- amorphous Na₀.₇₅Zn₀.₂₅O₀.₆₂₅: ML-r2SCAN+rVV10 (remark: a learned potential made the glass) formation energy per atom -1.6 eV per atom
- Ca8Si12B3Pt16C (P-4m2): ML-r²SCAN incompressibility 145 GPa
- Li₆La₂Sn₂Se₇O (No. 16): ML-r2SCAN+rVV10 directionally averaged lattice thermal conductivity κl at room temperature for a monoisotopic composition (Peierls–Boltzmann equation, r2SCAN) 1.1 W m-1 K-1
- Ca2Th8Bi7Sb2 (Immm): ML-r2SCAN+rVV10 intraband plasma frequency 2.9 eV
- PdGaNbO₆ (palladium gallium niobium oxide) (No. 102), (100) slab, from the bulk band edges: ML-r²SCAN VBM depth below vacuum 7.8 eV
- amorphous Zr₀.₈₆Y₀.₁₄O₁.₉₃: ML-r2SCAN+rVV10 (remark: a learned potential made the glass) density 5.5 g cm⁻³
- In₀.₄₃₇₅Al₀.₅₆₂₅Sb₀.₁₈₇₅P₀.₈₁₂₅–gallium arsenide heterointerface, coherently strained to (110)-oriented GaAs: ML-HSE06 + spin-orbit coupling (remark: this method failed a lab check) hole barrier from In₀.₄₃₇₅Al₀.₅₆₂₅Sb₀.₁₈₇₅P₀.₈₁₂₅ into GaAs -0.2 eV
- InB₂As₄P (No. 156): ML-r2SCANh predicted band gap Eg 0.7 eV
- Fm-3m Ac(111) on Fm-3m PbSe(100): ML-r2SCAN+rVV10 (remark: this method failed a lab check) work of separation 1.7 J m-2
- ordered InSe₀.₅S₀.₅ (No. 62): ML-HSE predicted band gap Eg 1.5 eV
- InPd₂Ge₂ (indium palladium germanide) (No. 139), neutral germanium vacancy (V_Ge), μ_Ge at the Ge-rich limit: ML-r²SCAN formation enthalpy 0.7 eV
- C₁₆H₁₀BrNO₂ (No. 2): ML-HSE predicted band gap Eg 3.1 eV